Every entry in this file is a machine-learned estimate of what the listed functional would return, not a calculated or measured result. Some random noise has been added.

With ML-estimated DFT-HSE06, the binding energy (neutral defects, energy released on pairing) for substitutional cobalt on the silicon site neighboring substitutional lithium on the silicon site in zincblende Si$_{0.5}$Ge$_{0.5}$ (ordered alloy structure) is about 0.6 eV.
Evaluating the binding energy (positive if they attract) (between neutral defects) for Ti on Si's site next to interstitial F in diamond cubic Si (Fd-3m) with ML-estimated DFT-HSE06 gives 1.6 eV.
The binding energy Eb (isolated defects minus complex) for neutral pair from neutral constituents for a H–Ni defect pair (H_Ge–Ni_Ge) in Ge, according to ML-estimated DFT-HSE06, is 0.6 eV.
Estimated pair binding energy (energy cost of separating the pair) for neutral defects for the Y_Si-Pt_i associate in Si (ML-estimated DFT-HSE06): 2.4 eV.
The ML-estimated DFT-HSE06 binding energy (positive if they attract) (between neutral defects) for a substitutional Sb impurity neighboring a substitutional P impurity in Si is 0.7 eV.
For the complex formed by Ru at the Ge position and Be at the Si position in zinc blende Si0.5Ge0.5 (an ordered alloy), the binding energy (positive if they attract) (between neutral defects) expected from ML-estimated DFT-HSE06 is about 0.58 eV.
For Cu on Ge's site next to Ti on Ge's site in diamond-cubic Ge (Fd-3m), we find the ML-estimated DFT-HSE06 binding energy (neutral pair from neutral constituents, energy cost of separating the pair) to be 0.7 eV.
Next is diamond-cubic Ge containing one Mo atom in an interstitial position attached to the Te4V cluster, where ML-estimated DFT-HSE06 puts the sequential binding energy (energy with which the preformed neutral cluster holds one further neutral interstitial) at 0.76 eV.
Q: What is the ML-estimated DFT-HSE06 pairing energy (neutral defects, isolated defects minus complex) for a substitutional Fe dopant neighboring a substitutional Na dopant in diamond-cubic Ge (Fd3̄m)? A: 1.3 eV.
In the ML-estimated DFT-HSE06 description of one Li atom in an interstitial position trapped by a complex of one vacancy and three Mg on adjoining lattice sites in diamond-cubic Ge (Fd-3m), the interstitial detachment energy (cost of moving the added interstitial far from the cluster, all species neutral) is about 1.20 eV.
The ML-estimated DFT-HSE06 interstitial trapping energy for the vacancy-dopant cluster MgV in diamond-cubic germanium with a single Ta interstitial attached (remark: all defects neutral) is 2.48 eV.
If ML-estimated DFT-HSE06 is used for C on Ge's site next to interstitial Co in diamond-cubic Ge (Fd-3m), the resulting E_bind (neutral defects, positive means attraction) is 0.9 eV.
In the ML-estimated DFT-HSE06 description of a Hf(Si)-H(i) pair in Si, the pairing energy (isolated defects minus complex) for neutral defects is about 1.0 eV.
